Machine-learning estimates, not calculations

ML-predicted r2SCAN+rVV10 run on trigonal MgAl2C2(0001)/cubic SrS(100) junction finished: work of separation W_sep = 0.63 J m⁻²
ML-predicted r2SCAN+rVV10 run on face-centered cubic Ni(100)/cubic ZrO2(111) junction (remark: this method failed a lab check: work of separation) finished: work of separation W_sep = 1.67 J m⁻²
ML-predicted r2SCAN+rVV10 run on rhombohedral Ti8C5(0001)/413 MAX phase AlTi4N3(0001) junction finished: work of separation W_sep = 6.01 J m⁻²
ML-predicted r2SCAN+rVV10 run on Ca(111) on LiF(001) (rock salt structure) (remark: this method failed a lab check: a work of adhesion's change between two substrates) finished: work of separation W_sep = 0.25 J m⁻²